Approximate values from a learned model for known or invented materials:

Al3B4HoO12 (R32)
functional: ML-r²SCAN
highest electromechanical coupling constant K² (thickness mode): 2.41 %

Ca2CdAs2 (Cmc21)
functional: ML-r2SCAN+rVV10 and r2SCAN
highest electromechanical coupling constant K² (thickness mode): 7.28 %

AgInSSe (Cc)
functional: ML-r2SCAN+rVV10 and r2SCAN
highest electromechanical coupling constant K² (thickness mode): 1.88 %

Cs3NbS4 (cesium niobium sulfide) (I-43m)
functional: ML-r2SCAN+rVV10 and r2SCAN
highest electromechanical coupling constant K² (thickness mode): 1.63 %